Within ML-GW (G0W0 from r2SCAN), CaBeTeSe (space group I212121) is found to have a predicted bandgap of 3.58 eV.
Br12Mo2Na3Te (space group P-31m, #162) was studied in ML-HSE06, where its predicted bandgap equals 1.06 eV.